Output of a DFT surrogate for real and hypothetical materials (not first-principles results):

ML-DFT (r2SCAN) run on a-Co50Fe27B23 (remark: a learned potential made the glass; the modulus is about 15% above a fully relaxed glass's) finished: elastic modulus (E) = 186 GPa
ML-r²SCAN+rVV10 run on melt-quenched amorphous 64ZnO·36MgO (remark: a learned potential made the glass) finished: elastic modulus (E) = 98 GPa
ML-r²SCAN+rVV10 run on melt-quenched amorphous 57.1SiO2·17.1Al2O3·13.6B2O3·12.1La2O3 (remark: a learned potential made the glass) finished: elastic modulus (E) = 69 GPa
ML-r²SCAN+rVV10 run on melt-quenched amorphous Ti21Ga12Se67 (remark: a learned potential made the glass) finished: elastic modulus (E) = 32.3 GPa
ML-r²SCAN+rVV10 run on melt-quenched amorphous Sb15Te47Se38 (remark: a learned potential made the glass) finished: elastic modulus (E) = 18.6 GPa
ML-r²SCAN+rVV10 run on melt-quenched amorphous 67SnO2·21WO3·12ZnO (remark: a learned potential made the glass) finished: elastic modulus (E) = 101 GPa
ML-r²SCAN+rVV10 run on amorphous Mo59Ge21La20 oxide (remark: a learned potential made the glass) finished: elastic modulus (E) = 47.4 GPa
ML-r²SCAN+rVV10 run on amorphous As57La23Al20 oxide (remark: a learned potential made the glass) finished: elastic modulus (E) = 66 GPa
ML-r²SCAN+rVV10 run on melt-quenched amorphous Ge16Si34S50 (remark: a learned potential made the glass) finished: elastic modulus (E) = 27.4 GPa
ML-r²SCAN+rVV10 run on amorphous Al84Si10Zn6 oxide (remark: a learned potential made the glass) finished: elastic modulus (E) = 147 GPa
ML-r²SCAN+rVV10 run on melt-quenched amorphous Ge26P23Te27Se24 (remark: a learned potential made the glass) finished: elastic modulus (E) = 23.2 GPa
ML-r²SCAN+rVV10 run on amorphous Si82Zr18 oxynitride with 37% N (remark: a learned potential made the glass) finished: elastic modulus (E) = 126 GPa
ML-r²SCAN+rVV10 run on melt-quenched amorphous 27.4Ga2O3·52.2SnO2·20.4ZnO (remark: a learned potential made the glass) finished: elastic modulus (E) = 123 GPa
ML-r²SCAN+rVV10 run on melt-quenched amorphous 83TeO2·9.4Ga2O3·7.6B2O3 (remark: a learned potential made the glass) finished: elastic modulus (E) = 47.5 GPa
ML-r²SCAN+rVV10 run on melt-quenched amorphous 90Al2O3·10Y2O3 (remark: a learned potential made the glass) finished: elastic modulus (E) = 150 GPa
ML-r²SCAN+rVV10 run on melt-quenched amorphous As11S89 (remark: a learned potential made the glass) finished: elastic modulus (E) = 10.6 GPa
ML-r²SCAN+rVV10 run on melt-quenched amorphous 82.4SiO2·12.4Nb2O5·5.3La2O3 (remark: a learned potential made the glass) finished: elastic modulus (E) = 60 GPa
ML-r²SCAN+rVV10 run on melt-quenched amorphous 62.7SiO2·18.3Al2O3·18.9HfO2 (remark: a learned potential made the glass) finished: elastic modulus (E) = 88 GPa
ML-r²SCAN+rVV10 run on melt-quenched amorphous Ge12Se81S7 (remark: a learned potential made the glass) finished: elastic modulus (E) = 12.0 GPa
ML-r²SCAN+rVV10 run on melt-quenched amorphous Al0.92Si0.08O0.99N0.366 (remark: a learned potential made the glass) finished: elastic modulus (E) = 181 GPa
ML-DFT (r2SCAN) run on a-Ni43Fe41Bi16 (remark: a learned potential made the glass; the modulus is about 15% above a fully relaxed glass's) finished: elastic modulus (E) = 88 GPa
ML-r²SCAN+rVV10 run on amorphous Hf52Al33Pb15 oxide (remark: a learned potential made the glass) finished: elastic modulus (E) = 117 GPa
ML-r²SCAN+rVV10 run on melt-quenched amorphous La0.55Si0.39W0.06O1.482N0.202 (remark: a learned potential made the glass) finished: elastic modulus (E) = 80 GPa
ML-r²SCAN+rVV10 run on amorphous Hf65Si29Cu6 oxide (remark: a learned potential made the glass) finished: elastic modulus (E) = 115 GPa